Surrogate-model predictions for real and hypothetical materials (not calculations):

CdLu2SnO6 (space group R3), T = 300 K | ML-r2SCAN | heat-capacity-weighted mean anharmonic linewidth relative to frequency (%): 1.84
Zr3Cu2Bi2 (space group I4/mmm) | ML-r2SCAN | cohesive energy per atom: 4.48 eV atom⁻¹